Estimates, from a fitted model

For each compound: ML-estimated Debye temperature [K]; ML-estimated thermal conductivity [W/(m K)]; ML-estimated heat of formation [eV/atom]; ML-estimated compression modulus [GPa]
In2 Nd2 Ni1 O7: 407, 3.06, -2.57, 166
Bi2 Cu2 O4 S2 Y1: 259, 1.43, -1.53, 66
Tl5Ge2Sb1.8In0.2 (Cmce): 118, 6.1, 0.00, 38.0
ZrCu4.48Ag0.52 (F-43m): 332, 18.1, -0.14, 142
Nb1 Rb1 Se2: 271, 2.67, -1.15, 65
Al5 La3 O12: 576, 6.8, -3.62, 154
LuCoB5: 688, 31.2, -0.57, 203
C3Fe0.15La1.85: 344, 2.68, -0.30, 94